Estimated by a model fitted to DFT

Calculations on I on Si's site next to Sn on Si's site in diamond cubic Si (Fd-3m) with surrogate HSE06 (remark: shallow levels aren't counted) yield a transition level above valence band (+2/+1) of 0.65 eV.

Calculations on P<sub>O</sub>–Ti<sub>Hf</sub> in monoclinic HfO<sub>2</sub> (P2<sub>1</sub>/c) with surrogate HSE06 (remark: shallow levels aren't counted) yield a transition level above valence band (-2/-3) of 5.65 eV.

Calculations on Sr migration by the vacancy mechanism in SiC (P63mc) (4H, on C's site, paired with a vacancy of C, charge -2) with estimated HSE06 yield a migration barrier of 4.47 eV.

With ML-estimated HSE06, we obtain for Hf<sub>Ga</sub>–Hf<sub>Ga</sub> in GaN (remark: shallow levels aren't counted) a transition level above valence band (+2/+1) of 2.99 eV.

With ML-HSE06, we obtain for a vacancy of Al next to interstitial Na in wurtzite AlN (P63mc) a binding energy (positive if they attract) (v_Al(-1) + Na_i(+1) → v_Al–Na_i(0)) of 2.31 eV.